Estimated by a model fitted to DFT

3C-SiC (space group F-43m), Cl on C's site next to S on C's site by surrogate DFT-HSE06 -> E_b for p-type limit, E_F = E_v (isolated defects minus complex) -2.46 eV
Al2O3 (space group R-3c), Ge migration by the interstitial mechanism, corundum, charge +2 by ML-predicted DFT-r2SCAN -> migration barrier 2.43 eV
monoclinic HfO₂, Al_Hf–As_O pair by ML-estimated DFT-HSE06 -> E_b for Al_Hf′ + As_O′ -> (Al_Hf–As_O)′′ (isolated defects minus complex) 0.72 eV
ZnTe (space group F-43m), Mo migration by the interstitial mechanism, zinc-blende, charge 0 by surrogate DFT-r2SCAN -> migration barrier 1.03 eV
WC-type TaN (space group P-6m2), vacancy-assisted diffusion of substitutional Al on N sites by estimated DFT-r2SCAN -> migration barrier 5.13 eV
C (space group Fd-3m), Sn on C's site next to interstitial Li by estimated DFT-HSE06 -> E_b for E_F = E_v + E_g/2 (isolated defects minus complex) 0.67 eV
zircon-type ZrSiO₄, N_O–Zn_Si pair by ML-estimated DFT-HSE06 (remark: shallow levels aren't counted) -> (5+/4+) level relative to the valence band maximum 0.15 eV
sinoite (Si₂N₂O), Cl_O–Cᵢ pair by ML-DFT-HSE06 (remark: shallow levels aren't counted) -> (2+/1+) level relative to the valence band maximum 1.03 eV
monoclinic Ga₂O₃, Sr_Ga–Cuᵢ pair by surrogate DFT-HSE06 (remark: shallow levels aren't counted) -> (1+/0) level's depth below the conduction band minimum 1.9 eV
wurtzite AlN (space group P63mc), W on Al's site next to a vacancy of Al by estimated DFT-HSE06 -> E_b for W_Al• + V_Al′′ -> (W_Al–V_Al)′ (isolated defects minus complex) 2.99 eV
ZnO (zinc oxide), C_O–Ca_Zn pair by ML-predicted DFT-HSE06 (remark: shallow levels aren't counted) -> (5+/4+) level's depth below the conduction band minimum 2.35 eV
alpha-quartz SiO2 (space group P3221), Al on Si's site next to N on O's site by ML-DFT-HSE06 -> E_b for neutral pair from neutral constituents (isolated defects minus complex) 1.55 eV